# A fitted model's guesses for real and hypothetical materials (not simulated directly)

| Crystal | Space group | Case | Functional | Remark | Result |
|---|---|---|---|---|---|
| Fe5Si3/InAs(100) interface | - | - | ML-r²SCAN | - | interface energy 1.84 J/m² |
| In0.25Al0.125Ga0.625As/Zn0.3125Cd0.6875S0.75Se0.25 heterojunction, coherently strained to (110)-oriented GaAs0.34P0.66 | - | - | ML-HSE06+SOC | this method failed a lab check | electron barrier from the first layer into the second -0.33 eV |
| Ge3TeS2 | P3m1 | - | ML-rev-vdW-DF2 | - | formation energy -0.18 eV/atom |
| Hf7NiBi2N4 | No. 156 | - | ML-r²SCAN | - | predicted band gap 0.00 eV |
| NbMnSi3(131) surface | No. 63 | - | ML-RPBE | - | adsorption energy of Cl by RPBE -1.20 eV |
| interface between Sb(0001) and NiSi2(110) | - | - | ML-r2SCAN+rVV10 | this method failed a lab check | work of separation 0.74 J/m² |
| Y3Si2 | R-3 | - | ML-r²SCAN | - | predicted band gap 0.00 eV |
| Al0.125Ga0.875As0.375Sb0.625/Ge on CdS(001) | - | - | ML-HSE06+SOC | this method failed a lab check | electron barrier from the first layer into the second -0.38 eV |
| LiBe3GaC2H2 | No. 85 | - | ML-HSE | - | predicted band gap 2.22 eV |
| interface between Tl(0001) and IrSi(011) | - | - | ML-r2SCAN+rVV10 | this method failed a lab check | work of separation 1.54 J/m² |
| Be7Ni2GeO12 | No. 11 | - | ML-r2SCAN+U | without LO-TO splitting | highest zone-center phonon frequency 991 cm-1 |
| YBi3 | Pnma | (001) surface | ML-r²SCAN | - | adsorption energy of O by r2SCAN -0.67 eV |
| Zr6RuYPt2 | No. 146 | - | ML-r²SCAN | - | shear modulus 33.2 GPa |
| CoGaRhO4 | No. 15 | - | ML-r²SCAN | - | static dielectric constant 10.7 |
| Li2Cr2ThS6 | No. 12 | - | ML-r²SCAN | - | hole mass 2.00 m_e |
| ScOsO4(331) surface | No. 65 | from the bulk band edges | ML-r2SCAN+U | - | ionization energy 6.07 eV |
| interface between Sb(0001) and BaO(110) | - | - | ML-r2SCAN+rVV10 | this method failed a lab check | work of separation 0.78 J/m² |
| Rb2TiSi3O9 | P63/m | - | ML-r²SCAN | - | electronic permittivity 3.04 |
| Rh(111)/1L-phosphorene contact | - | - | ML-r2SCAN+rVV10 with HSE06 band edges | this method failed a lab check | electron barrier 0.48 eV |
| CuSCo4·5H2O(111) surface | No. 2 | from the bulk band edges | ML-r2SCAN+rVV10 | - | ionization energy 4.56 eV |
| Ca2GdAl2SbO9 | R-3 | - | ML-r²SCAN | - | mean electron effective mass 0.64 m_e |
| Mo3Ba on amorphous HfO2 | - | - | ML-r²SCAN | a learned potential made the glass; this method failed a lab check | effective work function 3.28 eV |
| Gd6Mn2FeSi4Ni2 | No. 62 | - | ML-r²SCAN | - | bulk modulus 80 GPa |
| crystalline Sc3Hf deposited on amorphous HfO2 | - | - | ML-r²SCAN | a learned potential made the glass; this method failed a lab check | effective work function 3.44 eV |
| cubic MgSe(100)/cubic PbSe(110) stack | - | - | ML-r2SCAN+rVV10 | this method failed a lab check | work of separation 0.44 J/m² |
| La2NiGe2 | P21/m | (001) surface | ML-r²SCAN | - | surface energy 0.75 J/m2 |
| monolayer Bi2Se3 on RuAl(110) | - | - | ML-r2SCAN+rVV10 | - | unrelaxed work of separation 3.25 J/m² |
| glassy Ta2O5–SiO2–ZrO2–SrO (31.6 mol% Ta2O5, 28.9 mol% SiO2, 22.4 mol% ZrO2, 17.1 mol% SrO) | - | - | ML-r2SCAN+rVV10 | a learned potential made the glass | density 5.88 g/cm³ |
| rhombohedral RbNdS2(10-14)/NaGaGe(110) (F-43m) heterostructure | - | - | ML-r2SCAN+rVV10 with HSE06 band edges | 4f levels left out | valence offset (film less substrate) -2.56 eV |
| interface between Au(001) and Sr2TiO4(001) | - | - | ML-r2SCAN+rVV10 with HSE06 band edges | - | electron barrier 1.66 eV |
| ordered In0.25Ga0.75P | No. 215 | - | ML-GW (G0W0@r2SCAN) | - | predicted band gap 2.23 eV |
| melt-quenched amorphous Co64B24Si12 | - | - | ML-r²SCAN | a learned potential made the glass; the modulus is about 15% above a fully relaxed glass's | Young's modulus 200 GPa |